However they are worded, all statements below give machine-learned estimates of the named method's results, not calculations or measurements. Some random noise has been added.

If you need the complex binding energy (neutral pair from neutral constituents, energy cost of separating the pair) for the W_Si–C_i pair in zinc-blende Si0.5Ge0.5 (#216, ordered alloy), ML-predicted HSE06 gives 2.42 eV.
Within the ML-predicted r2SCAN approximation, the segregation energy (negative when the best interface site is more stable than a site inside the semiconductor) for substitutional Ga on the Si site at the interface between TiIr and Si(110) (remark: an idealized interface) takes the value -0.9 eV.
For Na on Ge's site next to interstitial N in zinc-blende SiGe (F-43m, an ordered alloy), we find the ML-predicted HSE06 complex binding energy (> 0 is attractive) for neutral pair from neutral constituents to be 2.5 eV.
Within ML-predicted r2SCAN, the interfacial segregation energy (energy at the preferred interface site, taking the semiconductor interior as zero) for Sc at an interstitial site in the interfacial region of a-Tm₀.₇Al₀.₃O₀.₉₁N₀.₃₉/SiGe₃(001) (remark: an idealized interface; a learned potential made the glass) comes to -5.4 eV.
With the ML-predicted r2SCAN+rVV10 functional, the relaxed film-substrate work of separation for a film of Al(111) on calcium hexaboride-type LaB₆(111) with 7.8 S atoms per square nanometre at the interface (remark: this method has passed no lab check, and failed one on pairs that react) works out to 0.59 J/m2.
We report the ML-predicted r2SCAN dopant segregation energy (best interface site relative to the semiconductor interior, negative if the interface is preferred) for one B atom in an interstitial position at the interface of Si(001) with an overlayer of ZrW₂ (remark: an idealized interface) as about -3.7 eV.
The ML-predicted r2SCAN number for the interfacial segregation energy of the Na interstitial at the buried interface of Nb₃Ga-covered Ge(110) (remark: an idealized interface) is -0.6 eV.
ML-predicted r2SCAN+rVV10 predicts the relaxed separation work for a film of Pd(111) on tugarinovite-type MoO₂(100) with 7.3 Cl atoms per square nanometre at the interface (remark: this method has passed no lab check, and failed one on pairs that react) to be 0.8 J/m2.
In this work, the binding energy (neutral pair from neutral constituents, isolated defects minus complex) for Pd_i-Bi_O in beta-gallium(III) oxide at the ML-predicted HSE06 level is about 1.82 eV.
Within ML-predicted r2SCAN+rVV10, the relaxed separation work for an overlayer of Ga(010) on molybdenum disilicide-type WSi₂(101) with 0.38 ML of S at the buried interface (remark: this method has passed no lab check, and failed one on pairs that react) comes to 1.50 J/m2.
For a layer of Pb(111) on a substrate of X1 oxyorthosilicate-type La₂SiO₅(100) with 5.7e14 atoms/cm² of O sandwiched between them (remark: this method failed a lab check: a work of adhesion's change between two substrates), the relaxed work of separation (impurity left on the energetically preferred surface) expected from ML-predicted r2SCAN+rVV10 is 1.05 J/m2.
The table lists the ML-predicted HSE06 association energy (neutral pair from neutral constituents, energy cost of separating the pair) for the complex formed by a chromium interstitial and carbon incorporated on the germanium sublattice in zinc blende SiGe (an ordered alloy) as about 0.07 eV.
